Machine-learning estimates, not calculations

bixbyite In2O3 (Ia-3), Zn on In's site next to interstitial Na by ML-predicted HSE → association energy for (Zn<sub>In</sub>–Na<sub>i</sub>)<sup>+1</sup> formed from Zn<sub>In</sub><sup>0</sup> + Na<sub>i</sub><sup>+1</sup> (energy cost of separating the pair) 0.39 eV
α-quartz O<sub>2</sub>Si (P3<sub>2</sub>21), Se atom occupying an O lattice site neighboring a S atom occupying an O lattice site by ML-estimated HSE → association energy for neutral defects (energy cost of separating the pair) 0.14 eV
zincite (OZn), Ga atom occupying a Zn lattice site neighboring a B atom occupying a Zn lattice site by estimated HSE → association energy for E<sub>F</sub> at the VBM (energy cost of separating the pair) -0.47 eV
orthorhombic HfO<sub>2</sub> (Pca2<sub>1</sub>), Lu atom occupying a Hf lattice site neighboring a La atom occupying a Hf lattice site by estimated HSE → association energy for (La<sub>Hf</sub>–Lu<sub>Hf</sub>)<sup>-2</sup> formed from La<sub>Hf</sub><sup>-1</sup> + Lu<sub>Hf</sub><sup>-1</sup> (energy cost of separating the pair) -0.13 eV
zinc-blende GaP, Te atom occupying a P lattice site neighboring a Hf atom occupying a Ga lattice site by ML-predicted HSE → association energy for (Hf<sub>Ga</sub>–Te<sub>P</sub>)<sup>+2</sup> formed from Hf<sub>Ga</sub><sup>+1</sup> + Te<sub>P</sub><sup>+1</sup> (energy cost of separating the pair) -0.44 eV
θ-Al2O3 (C2/m), Mo on Al's site next to interstitial K by ML-estimated HSE → association energy for (Mo<sub>Al</sub>–K<sub>i</sub>)<sup>+4</sup> formed from Mo<sub>Al</sub><sup>+3</sup> + K<sub>i</sub><sup>+1</sup> (energy cost of separating the pair) -1.22 eV
4H-SiC (P63mc), Cl on C's site next to Se on C's site by ML-predicted HSE → association energy for (Cl<sub>C</sub>–Se<sub>C</sub>)<sup>0</sup> formed from Cl<sub>C</sub><sup>0</sup> + Se<sub>C</sub><sup>0</sup> (energy cost of separating the pair) 0.59 eV
2H-S<sub>2</sub>W (P6<sub>3</sub>/mmc), Ti atom occupying a W lattice site neighboring a Ge atom occupying a W lattice site by ML-HSE → association energy for (Ge<sub>W</sub>–Ti<sub>W</sub>)<sup>-2</sup> formed from Ge<sub>W</sub><sup>-1</sup> + Ti<sub>W</sub><sup>-1</sup> (energy cost of separating the pair) -0.2 eV
diamond-cubic Ge, Na interstitial neighboring substitutional Te by ML-HSE → association energy for neutral defects (energy cost of separating the pair) 0.13 eV
zinc-blende GaAs (F-43m), C on As's site next to La on Ga's site by ML-HSE → association energy for (C<sub>As</sub>–La<sub>Ga</sub>)<sup>-1</sup> formed from C<sub>As</sub><sup>-1</sup> + La<sub>Ga</sub><sup>0</sup> (energy cost of separating the pair) 0.39 eV
monoclinic ordered Hf<sub>0.5</sub>Zr<sub>0.5</sub>O<sub>2</sub> (Pc), Ta atom occupying a Hf lattice site neighboring a S atom occupying an O lattice site, an ordered alloy by ML-estimated HSE → association energy for neutral defects (energy cost of separating the pair) 0.42 eV
wurtzite AlN (P63mc), In on Al's site next to Zr on Al's site by ML-HSE → association energy for (In<sub>Al</sub>–Zr<sub>Al</sub>)<sup>-1</sup> formed from In<sub>Al</sub><sup>0</sup> + Zr<sub>Al</sub><sup>-1</sup> (energy cost of separating the pair) 0.28 eV
m-O<sub>2</sub>Zr, W atom occupying a Zr lattice site neighboring a La atom occupying a Zr lattice site by surrogate HSE → association energy for (La<sub>Zr</sub>–W<sub>Zr</sub>)<sup>+1</sup> formed from La<sub>Zr</sub><sup>-1</sup> + W<sub>Zr</sub><sup>+2</sup> (energy cost of separating the pair) 0.67 eV
cubic CdTe, Cu interstitial neighboring a Fe atom occupying a Cd lattice site by ML-HSE → association energy for (Fe<sub>Cd</sub>–Cu<sub>i</sub>)<sup>+1</sup> formed from Fe<sub>Cd</sub><sup>0</sup> + Cu<sub>i</sub><sup>+1</sup> (energy cost of separating the pair) 0.2 eV
anatase O<sub>2</sub>Ti, Ge atom occupying a Ti lattice site neighboring a Br atom occupying an O lattice site by ML-HSE → association energy for (Br<sub>O</sub>–Ge<sub>Ti</sub>)<sup>+1</sup> formed from Br<sub>O</sub><sup>+1</sup> + Ge<sub>Ti</sub><sup>0</sup> (energy cost of separating the pair) 0.19 eV
hexagonal La<sub>2</sub>O<sub>3</sub> (P-3m1), Sr atom occupying a La lattice site neighboring a C atom occupying a La lattice site by ML-predicted HSE → association energy for E<sub>F</sub> at midgap (energy cost of separating the pair) 0.42 eV
rock-salt MgO, Zn atom occupying a Mg lattice site neighboring a N atom occupying an O lattice site by ML-estimated HSE → association energy for (N<sub>O</sub>–Zn<sub>Mg</sub>)<sup>+1</sup> formed from N<sub>O</sub><sup>+1</sup> + Zn<sub>Mg</sub><sup>0</sup> (energy cost of separating the pair) 0.56 eV
diamond cubic Si (Fd-3m), H interstitial neighboring substitutional vanadium by ML-predicted HSE → association energy for (vanadium<sub>Si</sub>–H<sub>i</sub>)<sup>+1</sup> formed from vanadium<sub>Si</sub><sup>0</sup> + H<sub>i</sub><sup>+1</sup> (energy cost of separating the pair) 0.61 eV
wurtzite GaN, Ti atom occupying a Ga lattice site neighboring an In atom occupying a Ga lattice site by estimated HSE → association energy for (In<sub>Ga</sub>–Ti<sub>Ga</sub>)<sup>+1</sup> formed from In<sub>Ga</sub><sup>0</sup> + Ti<sub>Ga</sub><sup>+1</sup> (energy cost of separating the pair) 0.07 eV
InGaZnO4 (P2/m), Sn on Zn's site next to interstitial Na, an ordered alloy by estimated HSE → association energy for neutral defects (energy cost of separating the pair) -0.18 eV
GaSb-I, P atom occupying a Ga lattice site neighboring a Mg atom occupying a Ga lattice site by ML-predicted HSE → association energy for (Mg<sub>Ga</sub>–P<sub>Ga</sub>)<sup>-1</sup> formed from Mg<sub>Ga</sub><sup>-1</sup> + P<sub>Ga</sub><sup>0</sup> (energy cost of separating the pair) 0.21 eV
HfSiO4 (I41/amd), In on Hf's site next to Lu on Hf's site by surrogate HSE → association energy for (In<sub>Hf</sub>–Lu<sub>Hf</sub>)<sup>+1</sup> formed from In<sub>Hf</sub><sup>+1</sup> + Lu<sub>Hf</sub><sup>0</sup> (energy cost of separating the pair) 0.31 eV
zinc-blende SZn (F-43m), Li interstitial neighboring an O atom occupying a S lattice site by ML-HSE → association energy for (O<sub>S</sub>–Li<sub>i</sub>)<sup>-1</sup> formed from O<sub>S</sub><sup>0</sup> + Li<sub>i</sub><sup>-1</sup> (energy cost of separating the pair) 0.55 eV
h-BN (P6<sub>3</sub>/mmc), La atom occupying a B lattice site neighboring an Al atom occupying a B lattice site by ML-estimated HSE → association energy for E<sub>F</sub> at midgap (energy cost of separating the pair) 0.44 eV